Estimated by a model fitted to DFT

## 4H-SiC, Co_Si bound to a nearest-neighbour Si vacancy [+1]
ML-estimated r2SCAN results
migration barrier: 5.08 eV

## monoclinic HfO2, complex of a Ca atom occupying a Hf site and a Fe atom at an interstitial site
ML-HSE06 results
binding energy of the pair in charge state 0: 1.5 eV

## diamond (C), oxygen on the carbon site next to a palladium atom occupying a carbon site
surrogate HSE06 results
binding energy for O_C(0) + Pd_C(-1) → O_C–Pd_C(-1): 4.55 eV

## diamond-cubic Ge in Fd-3m, I at a site normally held by Ge and substitutional Se on the Ge site side by side
surrogate HSE06 results
binding energy associated with I_Ge(+1) + Se_Ge(+2) + 2 e⁻ → I_Ge–Se_Ge(+1): 1.35 eV

## α-Al2O3, Cu on Al's site next to Fe on Al's site
ML-HSE06 results
binding energy for Cu_Al(+1) + Fe_Al(+2) → Cu_Al–Fe_Al(+3): -0.33 eV

## beta-Si3N4 in P63/m, H at an interstitial site adjacent to As occupying one Si site
surrogate HSE06 results
binding energy (Fermi level at the valence band's top): -0.75 eV

## wurtzite ZnO, interstitial Fe beside the O vacancy
ML-HSE06 results
binding energy of the pair in charge state +4: -1.48 eV

## silicon, Pd at a site normally held by Si immediately neighbouring As occupying one Si site
ML-HSE06 results
energy lowering upon pairing, As_Si(+1) + Pd_Si(-1) + e⁻ → As_Si–Pd_Si(-1): 0.89 eV

## rutile SnO2 in P42/mnm, Zn_Sn-Na_i pair
ML-HSE06 results
remark: shallow levels aren't counted
transition level above valence band (0/-1): 0.82 eV

## alpha-GaN, S on N's site next to Ta on Ga's site
ML-estimated HSE06 results
remark: shallow levels aren't counted
location of ε(+2/+1) above the valence band edge: 2.12 eV

## rutile GeO2, vacancy of O next to interstitial Be
ML-estimated HSE06 results
binding energy (positive if they attract) (v_O(+2) + Be_i(+2) → v_O–Be_i(+4)): -1.2 eV

## Si2N2O in Cmc21, P atom occupying an O site beside Be at a Si site
ML-HSE06 results
pair binding energy (Be_Si(-1) + P_O(+1) → Be_Si–P_O(0)): 3.17 eV

## zinc-blende GaAs, substitutional Mn on the Ga sublattice diffusing with a Ga vacancy in the +1 charge state
ML-estimated r2SCAN results
migration barrier: 2.14 eV

## α-quartz SiO2, substitutional lithium on the silicon sublattice beside a Li_Si substitution
estimated HSE06 results
defect-pair binding energy for Li_Si(-1) + Li_Si(-1) → Li_Si–Li_Si(-2): 2.65 eV

## wurtzite AlN, nearest-neighbour pair of one As atom in place of a host N atom and an extra Cl atom between lattice sites
surrogate HSE06 results
binding energy associated with As_N(0) + Cl_i(-1) → As_N–Cl_i(-1): 0.35 eV

## bixbyite In2O3, Li on In's site next to Y on In's site
ML-predicted HSE06 results
remark: shallow levels aren't counted
transition level above valence band (+1/0): 0.67 eV

## monoclinic ZrO2, Te atom occupying an O site beside N replacing an O atom
ML-predicted HSE06 results
binding energy (positive if they attract) (N_O(-1) + Te_O(0) → N_O–Te_O(-1)): 0.24 eV

## zinc-blende AlAs, B_Al substitution next to a Cu interstitial
estimated HSE06 results
pair binding energy at total charge -1: 0.49 eV

## Hf0.5Zr0.5O2 in hafnia's polar orthorhombic form, with Hf and Zr in alternate (001) planes, interstitial Mn adjacent to a single Al atom replacing Zr
ML-HSE06 results
pair binding energy at total charge -1: 0.59 eV

## cubic CaF2, Zr_Ca-Na_i complex
ML-HSE06 results
binding energy of the +3 complex: -0.65 eV

## rock-salt MgO, nearest-neighbour pair of substitutional Y on the Mg site and K occupying one Mg site
ML-predicted HSE06 results
neutral-state association energy: 6.13 eV

## zinc-blende BAs, nearest-neighbor pair of gallium substituting for arsenic and aluminum on the boron site
surrogate HSE06 results
binding energy (positive if they attract) (Al_B(0) + Ga_As(-2) → Al_B–Ga_As(-2)): -0.17 eV

## zinc-blende InP, interstitial N atom next to one Mg atom in place of a host In atom
ML-predicted HSE06 results
complex binding energy for total charge 0: 0.89 eV

## SiGe, ordered as zinc blende (the real alloy is random), iron interstitial beside a vacant silicon site
ML-predicted HSE06 results
remark: shallow levels aren't counted
thermodynamic charge transition level (+1/0) from the valence band: 0.08 eV